Rough figures, taken from calculations and perturbed at random

crystal & system & method & (0/−) defect level above the top of the valence band [eV] \\
\hline
zircon-type hafnium(IV) silicate & Ti_Hf–F_O center & approximate HSE06 & 5.76 \\